Output of a DFT surrogate.

At the ML-r2SCAN with HSE06 band edges level, a Li substitutional on Sr in strontium scandium gallium oxide (Sr₂ScGaO₅) (Ima2) (remark: further charges may be stable) shows a transition level above valence band (0/-1) of 0.8 eV.
According to ML-r2SCAN, Y2NiZn2 (C2/m) has a bulk modulus of 73 GPa.
According to ML-r2SCAN+rVV10 with HSE06 band edges, Im-3m W(110) on I4/mmm Bi2O2Se(103) (remark: this method failed a lab check) has an electron barrier of -0.5 eV.
At the ML-r2SCAN level, GaAs3(PO4)6 (R3) (at 300 K) shows an isotopically pure lattice thermal conductivity of 2.2 W/(m K).
At the ML-r2SCAN with hybrid band edges level, a film of a-Sc₀.₉Y₀.₁O₀.₉₁N₀.₃₉ on 4H-SiC (remark: a learned potential made the glass; this method failed a lab check) shows an electron barrier of 0.0 eV.
At the ML-r2SCAN level, the (011) surface of hafnium indium nitride (Hf₃InN) (Cmcm) shows a surface energy of 1.9 J/m².
At the ML-r2SCAN+rVV10 level, hexagonal GaN(101̄0) on a tetragonal MoO₂(101) substrate (remark: this method failed a lab check) shows a work of separation of 2.0 J/m².
At the ML-r2SCAN+rVV10 level, indium gallium platinum sulfide (InGaPtS₄) (P4/nnc) (remark: without LO-TO splitting) shows a top optical phonon of 409 cm⁻¹.
At the ML-r2SCAN level, Nb₂₅Zn₆SiPt₂Se (Pnma) shows a bulk modulus of 177 GPa.
At the ML-r2SCAN level, Y₅Hf₄Ge₂S₈ (Cmce) shows a plasma frequency of 3.3 eV.
At the ML-r2SCAN level, lanthanum barium selenide (La₂Ba₂Se₅) (R3m) shows a hole mass of 1.2 m_e.
According to ML-r2SCAN+rVV10 with HSE06 band edges, the cubic BaF₂(110)/rhombohedral Ba₂BiSbO₆(101̄4) heterojunction has a valence offset (film less substrate) of -4.0 eV.
At the ML model of a dielectric-dependent hybrid+SOC level, the SrHf₀.₅Sn₀.₅O₃–K₀.₅Na₀.₅Ta₀.₅Nb₀.₅O₃ heterointerface, coherently strained to (001)-oriented KTaO₃ (remark: this method failed a lab check) shows a hole barrier from the first layer into the second of -0.6 eV.
At the ML-RPBE level, the (001) surface of ordered LiCdSnTe₁.₅S₁.₅ (C2/m) shows an adsorption energy of O by RPBE of 1.6 eV.
At the ML-r2SCAN level, a neutral vacancy on the O sublattice in lithium calcium zinc oxide (Li₂Ca₃₀Zn₈O₃₉) (P4̄m2) (oxygen-rich environment) shows a defect formation energy of 5.0 eV.
According to ML-r2SCAN, the Hf-Mo-Al compound Hf₃MoAl (Cmcm) has a predicted band gap of 0.0 eV.